Rough figures, taken from calculations and perturbed at random.

When the Al-for-Ga or Al-for-In substitution at the heterointerface of In0.5Ga0.5As on (001)-oriented InP (1.43×10¹⁴ per cm²) is treated with approximate r²SCAN, the segregation energy E_seg from the InP interior is 0.01 eV.
System: selenium occupying Ge or Si lattice sites at the interface of Si0.5Ge0.5 on (110)-oriented silicon (0.6×10¹⁴ per cm²) (remark: the alloy is an ordered stand-in); functional: approximate r²SCAN; segregation energy E_seg from the Si0.5Ge0.5 interior: -0.01 eV.
Using approximate r²SCAN, we find that the segregation energy E_seg from the InP interior for the Sn-for-Ga or Sn-for-In substitution at the heterointerface of In0.5Ga0.5As on (001)-oriented InP (0.72×10¹⁴ per cm²) is -0.22 eV.
The segregation energy E_seg from the InP interior for the Zn-for-Ga or Zn-for-In substitution at the heterointerface of In0.5Ga0.5As on (001)-oriented InP (1.43×10¹⁴ per cm²), according to approximate HSE06, is about -0.3 eV.
[approximate r²SCAN] The segregation energy from bulk Ge for the GaAs/Ge(001) heterojunction with Al replacing an interfacial Ge atom (0.78×10¹⁴ per cm²) is about -0.70 eV.
The approximate r²SCAN segregation energy E_seg from the Si0.25Ge0.75 interior for the Ge/Si0.25Ge0.75(001) heterojunction with an interfacial Ge or Si atom replaced by S (0.79×10¹⁴ per cm²) (remark: the alloy is an ordered stand-in) is about -0.07 eV.
Approximate HSE06 segregation energy from bulk Ge for the Ge/Si0.25Ge0.75(001) heterojunction with an interfacial Ge or Si atom replaced by C (1.59×10¹⁴ per cm²) (remark: the alloy is an ordered stand-in): -0.12 eV.
Approximate r²SCAN segregation energy E_seg from the Si0.5Ge0.5 interior for gallium occupying Ge or Si lattice sites at the interface of Si0.5Ge0.5 on (111)-oriented silicon (0.65×10¹⁴ per cm²) (remark: the alloy is an ordered stand-in): 0.1 eV.
We report the approximate r²SCAN segregation energy E_seg from the Si0.75Ge0.25 interior for arsenic occupying Ge or Si lattice sites at the interface of Si0.75Ge0.25 on (110)-oriented silicon (1.19×10¹⁴ per cm²) (remark: the alloy is an ordered stand-in) as 0.02 eV.
For the segregation energy E_seg from the Si0.5Ge0.5 interior of Mg in place of Ge or Si at the interface of Si0.5Ge0.5 on Si(001) (1.69×10¹⁴ per cm²) (remark: the alloy is an ordered stand-in), approximate r²SCAN yields about 0.06 eV.
For the N-for-As or N-for-P substitution at the heterointerface of In0.5Ga0.5As on (001)-oriented InP (1.43×10¹⁴ per cm²), the segregation energy E_seg from the In0.5Ga0.5As interior expected from approximate HSE06 is -0.12 eV.
This section concerns thallium occupying Ge or Si lattice sites at the interface of Si0.5Ge0.5 on (001)-oriented silicon (1.69×10¹⁴ per cm²) (remark: the alloy is an ordered stand-in), whose segregation energy E_seg from the Si0.5Ge0.5 interior in approximate r²SCAN is about 0.0 eV.
For Bi in place of As or P at the interface of In0.5Ga0.5P on GaAs(001) (1.56×10¹⁴ per cm²), we find the approximate r²SCAN segregation energy E_seg from the In0.5Ga0.5P interior to be -0.1 eV.
